Properties predicted by machine learning for real and hypothetical materials

Ca2N/single-layer SnS2 contact by ML-r²SCAN+rVV10 => unrelaxed W_sep 2.87 J/m^2
amorphous Ge45As13Sb12Te30 by ML-r²SCAN+rVV10 (remark: a learned potential made the glass) => mass density ρ_m 5.49 g/cm^3
a-Pd14Si29C33H24 (2.714 g/cc) by ML-r²SCAN+rVV10 (remark: a learned potential made the glass) => formation energy per atom (E_form) 0.07 eV/atom
rutile-structured GeO2 (100)–CuPd (110) interface by ML-r²SCAN+rVV10 (remark: this method failed a lab check) => work of separation 0.74 J/m^2
Mg9Te2AsPN8 (Pmn21) by ML-r²SCAN+rVV10 => effective mass of electrons 0.37 m_0
Ho3YN4 (Cmmm), neutral N vacancy, N-rich by ML-r²SCAN => energy of formation 3.07 eV
(201)-oriented BaNi2Fe2N4 surface (P4/nbm) by ML-r²SCAN => workfunction 3.57 eV
a-(SnO2)0.78(SiO2)0.14(ZnO)0.08 by ML-r²SCAN (remark: a learned potential made the glass) => static dielectric constant 13.2
Ag3NSO3 (R3c), N and O on each other's sites, charge: 0 by ML-r²SCAN => formation energy of a pair of neighbouring anti-site defects 0.69 eV
a-Si0.86Ta0.14O1.919N0.101 by an ML model of a learned potential => ρ_mass 2.94 g/cm^3
Y2O2(TeO3) (P21/c), (100) surface plane by ML-r²SCAN => ionization energy 5.95 eV
SrCaIn3Pt2Au3 (P3m1), (0001) surface by ML-r²SCAN => γ_surf 0.80 J/m^2
LaNi3 on top of Si (110), with Pt segregated at the interface by ML-r²SCAN with HSE06 band edges (remark: this method failed a lab check) => electron barrier height 0.54 eV
Ba4CTe2 (C2/m) by ML-r²SCAN+rVV10 => estimated band gap 0.11 eV
Li4In2USi4O16 (P-1) by ML-r²SCAN => shear modulus G 47.2 GPa
Sc3Nb20Mo16Au (P4/mmm) by ML-r²SCAN => formation energy -0.07 eV/atom
Ni53Hf23Nb17P7 metallic glass by ML-r²SCAN (remark: a learned potential made the glass) => mass density ρ_m 10.49 g/cm^3
Ca3In2Bi4 (Pnnm) by ML-r²SCAN+rVV10 => ω_p 0.68 eV
RbLaTiS4 (P21/m) by ML-HSE => estimated band gap 3.08 eV
Sr3Ir2As4 (C2/m) by ML-r²SCAN => ω_p 2.54 eV
Mg4Y6O12S (I-43m) by ML-r²SCAN => isotopically pure average lattice thermal conductivity at 300 K (r2SCAN, BTE) 6.1 W/mK
EuHfZnCo4O12 (P2) by ML-r²SCAN+U (remark: without LO-TO splitting) => ω_max(Γ) 708 1/cm
Zr2Ga on top of InGaP2 (001) by ML-r²SCAN with HSE06 band edges (remark: this method failed a lab check) => electron barrier height 0.73 eV
Y2O3 (110)–Al3Sc (111) interface by ML-r²SCAN+rVV10 (remark: this method failed a lab check) => work of separation 1.22 J/m^2
CoPt gate on HfO2 by ML-r²SCAN (remark: a learned potential made the glass; this method failed a lab check) => Φ_m,eff 4.81 eV
GdPdSbO6 (P312) by ML-r²SCAN => effective mass of electrons 2.54 m_0
In0.1875Al0.8125N/In0.25Al0.125Ga0.625N on GaN(10−10) by ML-HSE06 + SOC (remark: this method failed a lab check) => E_v(In0.1875Al0.8125N) - E_v(In0.25Al0.125Ga0.625N) -0.47 eV
(100)-oriented CdGa2SiAs4 surface (I-4) by ML-r²SCAN => γ_surf 0.77 J/m^2
a-Sb49S51 by ML-r²SCAN+rVV10 (remark: a learned potential made the glass) => E 21.2 GPa
Ba3N2 (Ia-3), N-site C by ML-DD-RSH-CAM (remark: further charges may be stable) => ε(0/-) − E_v 1.51 eV
LiZnGaF6 (P42nm) by ML-HSE => ε_inf 2.16
ZrO2 (100) [P42/nmc] covered by SiGe (110) [F-43m], fit 2 by ML-r²SCAN+rVV10 (remark: this method failed a lab check) => work of separation 1.51 J/m^2